monolayer MoS2 on Hf(0001) by ML-r2SCAN+rVV10 with HSE06 band edges (remark: this method failed a lab check) -> electron barrier 0.88 eV
Pd4Mg3 in R-3m, (10-17) surface by ML-r2SCAN -> work function 4.13 eV
CoTcGe2MoO9 in P-1, No. 2 by ML-r2SCAN -> bulk modulus 219 GPa
CdTeO4 in Pbcn, No. 60 by ML-r2SCAN -> static dielectric constant 11.1
Ru2CuSn(001) in Pm, No. 6 by ML-r2SCAN -> work function 4.50 eV
amorphous Ti51Y27Si22 oxide by ML-r2SCAN+rVV10 (remark: a learned potential made the glass) -> formation energy -3.40 eV/atom
Mn13Fe4Sb2Si2O28 in C2/m, No. 12 by ML-r2SCAN+U and HSE06 -> static dielectric constant 12.3
MoPt2Si3/GaN(000-1) stack by ML-r2SCAN with HSE06 band edges (remark: this method failed a lab check) -> electron barrier 0.65 eV
LaPd5 on N-terminated diamond(111) by ML-r2SCAN with HSE06 band edges (remark: this method failed a lab check) -> electron barrier 0.87 eV
Y3GaSe2(010) in Pmm2, No. 25 by ML-RPBE -> adsorption energy of H by RPBE -0.25 eV
single-layer WSSe (S side down) contacted by NiAl(110) by ML-r2SCAN+rVV10 with HSE06 band edges (remark: this method failed a lab check) -> electron barrier 0.56 eV
InAs(100) [F-43m] with a GaAs(100) [F-43m] overlayer by ML-r2SCAN+rVV10 (remark: this method failed a lab check) -> work of separation 2.49 J/m²
KCe(NH2)4 in C2/c, No. 15 by ML-r2SCAN, without spin-orbit coupling, over all directions -> mean electron effective mass 3.2 electron masses
K6InTe4F in P6_3mc, No. 186 by ML-HSE06 -> estimated band gap 2.60 eV
Ba7Zr(BO3)6 in R-3, No. 148, interstitial oxygen by ML-r2SCAN with HSE06 band edges (remark: further charges may be stable) -> transition level above valence band (0/-1) 2.27 eV
FeAl/AlGaAs2(001) stack by ML-r2SCAN -> interface energy 1.07 J/m²
ScPbSe3 in R-3, No. 148, nitrogen incorporated on the selenium sublattice by ML-HSE06 (remark: further charges may be stable) -> transition level above valence band (+1/0) 0.13 eV
La3TeS6(001) in P-1, No. 2 by ML-r2SCAN+rVV10 -> ionization potential 5.23 eV
Zr3Ir5B2(201) in P4/mbm, No. 127 by ML-r2SCAN -> surface energy 2.28 J/m²
R-3m KPrS2(0001) on P-3m1 SnSe2(0001) by ML-r2SCAN+rVV10 with HSE06 band edges (remark: 4f levels left out) -> valence offset (film less substrate) 0.79 eV
Nb50N25C14H11 glass (mass density 2.764 g cm⁻³) by ML-r2SCAN+rVV10 (remark: a learned potential made the glass) -> Young's modulus 283 GPa
Sr3P4(110) [Fdd2] with a C(100) [Fd-3m] overlayer by ML-r2SCAN+rVV10 (remark: this method failed a lab check) -> work of separation 1.86 J/m²
HfIr5Al4 in I4/mmm, No. 139 by ML-r2SCAN -> plasma frequency 4.82 eV
P4/nmm Ta2Se(001) on R-3m Sb(0001) by ML-r2SCAN+rVV10 (remark: this method failed a lab check) -> work of separation 0.40 J/m²
ErOF in P2_1/c, No. 14 by ML-r2SCAN (remark: without LO-TO splitting) -> highest zone-center phonon frequency 619 cm⁻¹
molybdenum containing dissolved barium at 400 kelvin by ML-r2SCAN -> free energy of segregation to grain boundaries -2.55 eV
C7H15ClN2O4 in P1, (010) surface by ML-r2SCAN+rVV10 -> surface energy 0.19 J/m²
Ag2CrSi in P4/nmm, (112) surface by ML-RPBE -> adsorption energy of H by RPBE -0.11 eV
Mn5Ga4Si6Ni3Pd2 in Pm, No. 6 by ML-r2SCAN, quasi-harmonic to first order -> mean linear thermal expansion at 300 K by r2SCAN 13.8 10⁻⁶/K
Ag2VO2(AsO4) in P-1, No. 2, carbon incorporated on the arsenic sublattice by ML-HSE06 (remark: further charges may be stable) -> transition level above valence band (0/-1) 0.64 eV
MoAl2O6 in C2, No. 5 by ML-HSE06 (remark: without LO-TO splitting) -> highest zone-center phonon frequency 1061 cm⁻¹
K2SiF6(111) [Fm-3m]/Ag3PS4(010) [Pmn2_1] by ML-r2SCAN+rVV10 with HSE06 band edges -> valence offset (film less substrate) -3.88 eV